Compound  Space group  Theory  Pugh's ratio B/G
Al8In3Cu2Ni10Au3  P4/mmm  ML-DFT-r2SCAN  3.09
Ca2Ir3AgGe4  P-4m2  ML-DFT-r2SCAN  4.62
LaV9Al3  Pmmn  ML-DFT-r2SCAN  1.93
In4SiB  C2/m  ML-DFT-r2SCAN  3.18
CaBi2S4  Cmcm  ML-r²SCAN+rVV10  2.42
LaPd2AlGe  P4/nmm  ML-DFT-r2SCAN  3.70
PrNiSi2  Cmcm  ML-DFT-r2SCAN  1.61
LiSmGeO4  Pnma  ML-DFT-r2SCAN  2.06
Ca2Pt2P  C2/c  ML-DFT-r2SCAN  2.39
LaHf2VZnIn2Ru3  P-1  ML-DFT-r2SCAN  2.44
Sc4ZrAl2  R-3m  ML-DFT-r2SCAN  1.87
ScPd7As2  I4/mmm  ML-DFT-r2SCAN  3.39
Ni3MnTe2Se2  Cmm2  ML-DFT-r2SCAN  1.93
Gd3MgNi8  R3m  ML-DFT-r2SCAN  2.44
InPdZn6  P4/mmm  ML-DFT-r2SCAN  3.91
Er(PO3)3  P2_1/c  ML-r²SCAN+rVV10  1.58